Estimates from a network trained on simulations for real and hypothetical materials (not simulated directly)

compound	symmetry	method	result
In3SiO	Cmcm	ML-r2SCAN meta-GGA	elastic modulus c13 38 GPa
Y2PtMg	Amm2	ML-r2SCAN meta-GGA	ε_2 at 3 eV excluding the intraband (Drude) term 7.0
Sr2SiS4	Ama2	ML-r2SCAN+rVV10	valence band DOS mass 2.3 m_0
Ba3Cr4Cu2	C2/m	ML-r2SCAN+rVV10	ρ_calc 5.4 g/cm³
Sr5Zr3F22	P2_12_12	ML-r2SCAN meta-GGA	average volume per atom 13 Å³/atom
In0.0625Al0.75Ga0.1875N/ZnO on Al0.1875Ga0.8125N(10−10)	-	ML-HSE06 + SOC	predicted band gap E_g of the second layer 2.6 eV
TaNi4Al5	P4/mmm	ML-r2SCAN meta-GGA	700–1350 nm absorption cross section per volume of a sphere in water in the small-particle limit 6.0 μm²/μm³
ZnSnAu2O6	C2/c	ML-r2SCAN+U shifted to the HSE06 gap	refractive index in the long-wavelength limit 2.3